Surrogate-model predictions

IGZO (InGaZnO4) in P2/m, Si on the Ga site neighboring Fe on the Ga site (SiGa–FeGa), alloy with ordered site occupancy by surrogate HSE → binding energy (Fe_Ga^{•} + Si_Ga^{•} → (Fe_Ga-Si_Ga)^{••}, energy cost of separating the pair) -0.16 eV
cubic Sc2O3 in Ia-3, Ga on Sc's site next to Ta on Sc's site by ML-estimated HSE → binding energy (neutral defects, energy cost of separating the pair) 0.34 eV
rutile SnO2 in P42/mnm, Si on Sn's site next to interstitial Mn by estimated HSE → binding energy (Fermi energy at mid-gap, energy cost of separating the pair) 0.95 eV
rutile (titanium dioxide), N on the O site neighboring Ga on the Ti site (NO–GaTi) by estimated HSE → binding energy (neutral defects, energy cost of separating the pair) 1.42 eV
rhombohedral lanthanum aluminate, F at an interstitial site neighboring Mn on the Al site (F_i–Mn_Al) by ML-estimated HSE → binding energy (Mn_Al^{×} + F_i′ → (Mn_Al-F_i)′, energy cost of separating the pair) 0.58 eV
gallium phosphide (GaP), Se on the P site neighboring S on the P site (SeP–SP) by ML-predicted HSE → binding energy (S_P^{•} + Se_P^{•} → (S_P-Se_P)^{••}, energy cost of separating the pair) -0.34 eV
4H-silicon carbide, Cu at an interstitial site neighboring Ti on the Si site (Cu_i–Ti_Si) by ML-predicted HSE → binding energy (Ti_Si^{×} + Cu_i^{•} → (Ti_Si-Cu_i)^{•}, energy cost of separating the pair) 0.6 eV
monoclinic zirconia in P2_1/c, W on the Zr site neighboring Ge on the Zr site (WZr–GeZr) by surrogate HSE → binding energy (Ge_Zr′′ + W_Zr′ → (Ge_Zr-W_Zr)′′′, energy cost of separating the pair) -0.25 eV
bixbyite indium oxide in Ia-3, H at an interstitial site neighboring Be at an interstitial site (H_i–Be_i) by ML-estimated HSE → binding energy (Be_i^{••} + H_i^{•} + 2 e⁻ → (Be_i-H_i)^{•}, energy cost of separating the pair) -0.23 eV
hexagonal La2O3 in P-3m1, N on O's site next to interstitial F by ML-predicted HSE → binding energy (N_O^{••} + F_i′ → (N_O-F_i)^{•}, energy cost of separating the pair) 1.01 eV
aluminum nitride (AlN), native N interstitial neighboring Be on the Al site (N_i–Be_Al) by ML-HSE → binding energy (Be_Al^{×} + N_i^{••} → (Be_Al-N_i)^{••}, energy cost of separating the pair) 2.51 eV
α-Al2O3 in R-3c, Fe on Al's site next to interstitial O by ML-estimated HSE → binding energy (Fermi energy at the valence band edge, energy cost of separating the pair) -0.64 eV
gallium nitride (GaN), H at an interstitial site neighboring Cr at an interstitial site (H_i–Cr_i) by ML-estimated HSE → binding energy (Cr_i^{••} + H_i^{•} → (Cr_i-H_i)^{•••}, energy cost of separating the pair) -0.5 eV
2H-molybdenum disulfide in P6_3/mmc, C on the Mo site neighboring Ba on the Mo site (CMo–BaMo) by ML-HSE → binding energy (Ba_Mo^{×} + C_Mo^{×} → (Ba_Mo-C_Mo)^{×}, energy cost of separating the pair) 1.97 eV
h-boron nitride in P6_3/mmc, F on the N site neighboring a B antisite on the N site (FN–BN) by surrogate HSE → binding energy (B_N^{×} + F_N^{••} → (B_N-F_N)^{••}, energy cost of separating the pair) 0.56 eV
cuprite cuprous oxide, Cl at an interstitial site neighboring Cl on the O site (Cl_i–Cl_O) by surrogate HSE → binding energy (Cl_O′ + Cl_i′ → (Cl_O-Cl_i)′′, energy cost of separating the pair) -0.11 eV